formula & space group & case & theory & remark & transition level above valence band (+1/0) [eV] \\
\hline
Cs2PbS2 & P21/c & Pb on Cs's site & ML-r2SCAN with HSE06 band edges & further charges may be stable & 1.29 \\
B$_{2}$W$_{2}$O$_{9}$ & No. 60 & $\mathrm{O_{i}}$ defect & ML-HSE & further charges may be stable & 1.73 \\
Ni$_{3}$GeC$_{2}$N$_{6}$ & No. 82 & $\mathrm{V_{N}}$ defect & ML-HSE & further charges may be stable & 1.30 \\
BAlAs$_{2}$ & No. 115 & $\mathrm{Al_{i}}$ defect & ML-r2SCAN+rVV10 with HSE06 band edges & further charges may be stable & 1.14 \\
PbTi$_{2}$O$_{6}$ & No. 12 & $\mathrm{C_{O}}$ defect & ML-HSE & further charges may be stable & 2.25 \\
silver indium oxide & No. 33 & $\mathrm{Ag_{i}}$ defect & ML-HSE & further charges may be stable & 0.94 \\
gittinsite (CaZrSi$_{2}$O$_{7}$) & - & $\mathrm{Tm_{Ca}}$ defect & ML-r2SCAN with HSE06 band edges & further charges may be stable; 4f levels left out & 5.30 \\
Cu2Al2TeSe3 & C2 & Ti on Al's site & ML-HSE & further charges may be stable & 0.32 \\